Estimates for ideal, clean interfaces

Calculations on Nb (110) on a SrHg (100) substrate with estimated r2SCAN+rVV10 yield a work of separation of 2.2 J/m².